These calculated values have been blurred a little, so none is exact

monoclinic HfO2, nearest-neighbor pair of Sr in place of one Hf atom and a N_O substitution
functional: approximate HSE06
defect-pair binding energy for N_O(+4) + Sr_Hf(-2) → N_O–Sr_Hf(+2): 3.02 eV